Learned estimates of DFT results for materials that may not exist (not first-principles results):

## tetragonal bismuth manganese palladium oxide BiMnPdO₆ (P4₂nm, No. 102)
ML-r2SCAN+U results
RMS Fermi velocity: 2.24 ×10⁵ m/s

## Ba2CuTaTe5 (P-43n)
ML-r²SCAN results
FM stabilisation energy against the most favourable competing order: -2 meV per magnetic atom

## rhombohedral intermetallic Al₇Mo₂Pt₄W (R3m, No. 160)
ML-r²SCAN results
bulk modulus −V(∂P/∂V): 193 GPa

## orthorhombic C₈H₆N₂O₄ (C222₁, No. 20)
ML-r2SCAN+rVV10 results
elastic stiffness constant C12: 11 GPa

## rhombohedral zinc indium gallium oxide Zn₃InGaO₆ (R3m, No. 160), Li(Zn) defect, under the most favorable growth conditions for the defect
ML-r2SCAN with HSE06 band edges results
remark: further charges may be stable
E_form at the VBM (q = 0): 1.98 eV

## rhombohedral silver scandium selenide AgScSe₂ (R3m, No. 160)
ML-r2SCAN+rVV10 and r2SCAN results
h⁺ polaron eff. mass: 0.56 mₑ

## monoclinic La₈Te₃N₄O₃ (Pm, No. 6)
ML-r2SCAN+rVV10 and r2SCAN results
highest polar longitudinal optical phonon frequency: 608 1/cm

## monoclinic Li₂Ca₃Si₃O₁₀ (C2/c, No. 15)
ML-r²SCAN results
total infrared intensity: 11362 km/mol